Learned estimates of DFT results for possibly hypothetical materials:

With ML-r²SCAN+rVV10, we obtain for monoclinic C5H9Br3O2 (space group P2_1/m) an electron effective mass m* of 2.9 m0.

Calculations on trigonal Ni3ZrO5 (space group P3) with ML-r²SCAN+U yield an electron effective mass m* of 7.3 m0.

Calculations on V2CoMoO6 (space group P-1) with ML-r²SCAN+U yield an electron effective mass m* of 8.3 m0.

Calculations on CsHgBi (space group Cmcm) with ML-r²SCAN yield an electron effective mass m* of 0.39 m0.

Calculations on Rb3Ba2NpSe4S2 (space group R3) with ML-r²SCAN+rVV10 yield an electron effective mass m* of 6.5 m0.

With ML-r²SCAN+rVV10, we obtain for orthorhombic Sr6MgSnSe8 (space group Cmmm) an electron effective mass m* of 0.47 m0.

With ML-r²SCAN+rVV10, we obtain for orthorhombic (HNO3)(XeF2) (space group Pnma) an electron effective mass m* of 4.3 m0.

With ML-r²SCAN+rVV10, we obtain for Rb2LiInP2 (space group R3m) an electron effective mass m* of 0.180 m0.